Approximate values from a learned model (not calculations):

formula	space group	method	electron polaron binding energy [meV]
Rb$_{2}$Be$_{2}$Hf$_{2}$O$_{7}$	Pnn2	ML-DFT (r2SCAN)	188
NdCuOSe	P4/nmm	ML-DFT (r2SCAN)	37
ordered ZnSnAs$_{1.5}$P$_{0.5}$	C2	ML-r2SCAN+rVV10 and r2SCAN	2
LaGaHfO$_{5}$	C2/c	ML-DFT (r2SCAN)	141
PtMgSe$_{2}$	Pna2$_{1}$	ML-DFT (r2SCAN)	15
NaSr4B3N6	Im-3m	ML-DFT (r2SCAN)	96
Sr2Ta4As4Pb2O21	Imma	ML-r2SCAN+rVV10 and r2SCAN	198
Ba3HfGe4S9	Pmc21	ML-r2SCAN+rVV10 and r2SCAN	41
CaAg2Se2	P-3m1	ML-r2SCAN+rVV10 and r2SCAN	16
CsIClF	C2	ML-r2SCAN+rVV10 and r2SCAN	127
Cs2MgF4	Pc	ML-DFT (r2SCAN)	157
Zr$_{2}$ON$_{2}$	I4/mmm	ML-DFT (r2SCAN)	93
TmCuWSO$_{8}$	Amm2	ML-DFT (r2SCAN)	237
Ga$_{2}$ZnF$_{12}$	P$\bar{1}$	ML-r2SCAN+rVV10 and r2SCAN	253
ScYSe3	Pnma	ML-r2SCAN+rVV10 and r2SCAN	48
SrTe$_{2}$O$_{5}$	P2$_{1}$/c	ML-DFT (r2SCAN)	201
SrHgO2	P3121	ML-DFT (r2SCAN)	107
Ca2TeF2	I4/mmm	ML-r2SCAN+rVV10 and r2SCAN	110
brownmillerite-type Ca$_{2}$Al$_{2}$O$_{5}$	-	ML-DFT (r2SCAN)	168
AgGeBi$_{6}$SbO$_{14}$	P$\bar{1}$	ML-r2SCAN+rVV10 and r2SCAN	144
CaGdBiS$_{4}$	P2/m	ML-r2SCAN+rVV10 and r2SCAN	58
La$_{2}$Si$_{2}$O$_{7}$	C2/m	ML-DFT (r2SCAN)	175
KInSe$_{2}$	R$\bar{3}$m	ML-DFT (r2SCAN)	32
TlBiTe2	R-3m	ML-r2SCAN+rVV10 and r2SCAN	4
ABW-type CsFeSiO$_{4}$	-	ML-DFT (r2SCAN)	298
PrY$_{3}$Sc$_{4}$O$_{12}$	Pm	ML-DFT (r2SCAN)	307
CsDyTe$_{2}$	R$\bar{3}$m	ML-r2SCAN+rVV10 and r2SCAN	29
BeZnSeS	F$\bar{4}$3m	ML-DFT (r2SCAN)	26
Sr$_{3}$Ga$_{3}$SbTi$_{2}$O$_{14}$	R$\bar{3}$m	ML-DFT (r2SCAN)	291
Bi2OSe2	Cmc21	ML-DFT (r2SCAN)	24
Ca$_{2}$La$_{9}$Ag$_{7}$Ge$_{5}$Se$_{29}$	P3m1	ML-r2SCAN+rVV10 and r2SCAN	29
Ac3NSe3	Pnma	ML-DFT (r2SCAN)	47